Machine-learning estimates, not calculations

* HgPo(110) covered by LuIr$_2$(110): ML-predicted r²SCAN+rVV10 work of separation 2.66 J/m²
* V-terminated SrVO$_3$(001) covered by Ta(110): ML-predicted r²SCAN+rVV10 (remark: this method has passed no lab check, and failed one on pairs that react) work of separation 3.65 J/m²
* Li$_3$PO$_4$(110) covered by RuAl(110): ML-predicted r²SCAN+rVV10 (remark: this method failed a lab check: a work of adhesion's change between two substrates) work of separation 0.53 J/m²
* R-3c Al2O3(0001) on R3m KNO3(11-20): ML-predicted r²SCAN+rVV10 work of separation 1.04 J/m²